These notes report only estimates from a machine-learned model of what the named methods would give, not calculations or measurements. Some random noise has been added.

Result for the 1NN complex of Br on a host lattice site with the Zn interstitial in Ge (remark: all defects neutral), surrogate HSE06 level, pair binding energy: about 2.2 eV.
The solute segregation energy (energy with the dopant at its preferred interface site less that with it in the semiconductor) obtained with surrogate r2SCAN for Mg substituting for Si at the interface that Si(110) forms with TaNi2Ga (remark: an idealized interface) is about -2.75 eV.
Density functional theory with surrogate r2SCAN puts the relaxed separation work (lower of the values for leaving the impurity on the film or on the substrate) for an overlayer of Bi(0001) on MoN-ended MoN(11-20) (δ-MoN structure) with 5.4e14 atoms/cm² of N at the buried interface (remark: not checked against measurements) at 0.54 J/m2.
Note that the surrogate HSE06 pair dissociation energy (energy needed to split the neutral pair into isolated neutral defects) for P at a site normally held by Si in the first coordination shell of Li occupying one Si site in SiGe is about 1.5 eV.
For the Au interstitial paired with one Sb atom in place of a host Ge atom at nearest-neighbour distance in Ge (Fd-3m), we find the surrogate HSE06 pair binding energy (neutral charge states, negative if unbound) to be about 0.5 eV.
The surrogate HSE06 functional places the neutral-interstitial binding energy for the defect in germanium made by adding the Nb_i defect to the S3V complex at 2.39 eV.
If surrogate HSE06 is used for the Ge-on-In substitution immediately neighbouring a single S atom replacing As in In0.5Ga0.5As, with In and Ga in alternate (001) planes (the real alloy is mostly random), the resulting binding energy (cost of moving the two defects far apart, all species neutral) is about 0.12 eV.
The surrogate r2SCAN result for the segregation energy of a single Ag interstitial at the boundary between Si(001) and a film of EuSi2 (remark: an idealized interface) is -3.1 eV.
The surrogate HSE06 functional places the pair binding energy (energy of the isolated neutral defects minus that of the neutral pair) for the nearest-neighbour configuration of W on the Y sublattice and vanadium substituting for Y in Y2O3 (Ia-3) at 0.2 eV.
With surrogate HSE06, the complex binding energy (sum of the two neutral formation energies minus that of the neutral pair) for the first-neighbour pair formed by a single Ge vacancy and an extra S atom between lattice sites in quartz-type GeO2 is 9.6 eV.
Applied to rock salt-type ZrN(001) coated with Ta(110), with H at 5.7 atoms per nm² at the boundary (remark: not checked against measurements), surrogate r2SCAN gives the relaxed work of separation (impurity left on the energetically preferred surface) as 2.1 J/m².
Turning to the defect in Si (Fd-3m) made by adding an interstitial Ti atom to a vacancy with three P on neighbouring lattice sites, the surrogate HSE06 interstitial binding energy (relative to the existing neutral cluster and a distant neutral interstitial, positive if bound) amounts to 2.80 eV.
